All results below come from a machine-learned surrogate that estimates what the named method would give; none is a calculation or measurement. Some random noise has been added.

Density functional theory with ML-predicted r2SCAN puts the relaxed work of separation (cost per unit area of detaching the film, with the impurity on the more favourable face) for the NiAl(110)/TaN(11-20) (ε-TaN type) stack with chlorine at 9.6 atoms per nm² between the layers (remark: not checked against measurements) at 0.1 J/m2.
Going by ML-predicted HSE06, the pairing energy for neutral defects (energy cost of separating the pair) for the (C(O)–N(O)) defect complex in MgO should be -0.15 eV.
The ML-predicted HSE06 binding energy Eb (> 0 is attractive) for neutral pair from neutral constituents for the Sb(O)–Pd(Al) center in θ-Al2O3 (C2/m) is 2.0 eV.
The ML-predicted HSE06 number for the binding energy E_b (energy cost of separating the pair) for neutral defects of the niobium-bismuth pair (Nb_i–Bi_O) in theta-aluminium oxide is about 3.60 eV.
The ML-predicted HSE06 number for the binding energy (positive if they attract) (between neutral defects) of the O vacancy next to a vanadium-for-Hf substitution in o-HfO2 (Pca21) is 0.74 eV.
This section concerns the RuAl(110)/Hf-terminated orthorhombic perovskite-structured SrHfO3(101) interface with chromium at an areal density of 9.0 nm^-2 (remark: this method failed a lab check: a work of adhesion's change between two substrates), whose interfacial work of separation (both surfaces relaxed, impurity retained by the one that binds it more strongly) in ML-predicted r²SCAN+rVV10 is 2.06 J/m2.
